Estimated by a model fitted to DFT

We ran ML-HSE06 on Re on Zr's site next to interstitial Cu in monoclinic ZrO2 [P21/c] and found that its complex binding energy (positive = bound) for (Re_Zr–Cu_i) (q = 0) formed from Re_Zr (q = 0) + Cu_i (q = 0) is 0.85 eV.